According to ML-r²SCAN, PrNi4Ga [F-43m] has a transverse sound speed of 2.22 km/s.

According to ML-r²SCAN, In4PtLa [P-4m2, #115] has an interband ε2 (1 eV) of 35.8.

According to ML-r2SCAN+rVV10, K(110) deposited on Re-terminated ReB2(0001) (remark: this method failed a lab check) has a contact angle of 0 degrees.

At the ML-r2SCAN+U level, RuGdTeO6 [P-31c, #163] shows a mean sound speed of 3.42 km/s.

According to ML-r²SCAN, Cr4VMn3Si4 [Pca21, #29] has a size of the spin polarisation at Fermi level of 4.9 %.

According to ML-HSE, the (010) surface plane of NiZnSnF6 [C2/c, #15] (from the bulk band edges) has an electron affinity of 2.23 eV.

According to ML-r²SCAN, Sr8GaGe3Pd8 [C2/c] has an absorption of a small sphere in water (700 to 1350 nm) of 6.69 μm²/μm³.

At the ML-r²SCAN level, VTa2Fe [P4/mmm] shows a permittivity at 633 nm (ε2) of 25.6.

At the ML-r²SCAN level, Cu12Ga4InMn4Sc3 [I4mm, #107] shows a daylight through a 10 nm film of 30.5 %.

According to ML-r2SCAN shifted to the HSE06 gap, LaBaLiO3 [Cmcm, #63] has a refractive index at 589 nm (along c) of 1.97.

According to ML-r²SCAN, Ti2InLiO6 [Pmc21, #26] has a largest shear d of 44 pC/N.

At the ML-r²SCAN level, Ga4IrCa [Cmcm, #63] shows an absorption of a small sphere in water (400 to 700 nm) of 17.0 μm²/μm³.

At the ML-r²SCAN level, NbVLi2O6 [R3, #146] shows a vibrational free energy (100 K) of 71.5 meV/atom.

According to ML-r²SCAN, ZnRhRuTa [F-43m, #216] has an absorption of a small sphere in water (400 to 700 nm) of 8.20 μm²/μm³.

According to ML-r²SCAN, Al2Mo3N6 [P63/mcm] has a Poisson ratio of 0.212.

At the ML-r²SCAN level, LaPtGa4 [P-6m2] shows a hydrostatic bulk modulus of 92 GPa.